Estimated by a model fitted to DFT

We ran ML-HSE06 on the first-neighbour pair formed by Cd at a site normally held by Ga and the Be-on-In substitution in InGaZnO4 in P2/m (an ordered alloy) and found that its binding energy of the 0 complex is 0.67 eV.